Estimates for ideal, clean interfaces

- Pt(001) on MoB(110) (α-MoB structure): ML-estimated r²SCAN+rVV10 (remark: this method has passed no lab check, and failed one on pairs that react) work of separation 4.54 J/m²
- LuRh₂ (110) on top of Pd₂B (101): ML-estimated r²SCAN+rVV10 work of separation 3.68 J/m²
- W₂B (001) on top of tetragonal YSi₂ (001): ML-estimated r²SCAN+rVV10 work of separation 5.57 J/m²
- P21/c Ag2SiS3(001) on P4/nmm PrOI(001): ML-estimated r²SCAN+rVV10 work of separation 0.23 J/m²